Surrogate-model predictions

{"compound": "monoclinic MoO2(100) on a GaF3(0001) substrate", "method": "ML-r2SCAN+rVV10", "remark": "this method failed a lab check: work of separation", "work per unit area to separate the interface into two free surfaces [J/m^2]": 1.3}
{"compound": "P-3m1 Ti2O(10-10) on Cmcm Zr3AlN(001)", "method": "ML-r2SCAN+rVV10", "work per unit area to separate the interface into two free surfaces [J/m^2]": 3.7}
{"compound": "P63/mmc Ti2GaN(0001) on Fm-3m Ir(111)", "method": "ML-r2SCAN+rVV10", "work per unit area to separate the interface into two free surfaces [J/m^2]": 6.4}
{"compound": "BaAgP(11-20) on an InAs(111)A substrate", "method": "ML-r2SCAN+rVV10", "work per unit area to separate the interface into two free surfaces [J/m^2]": 1}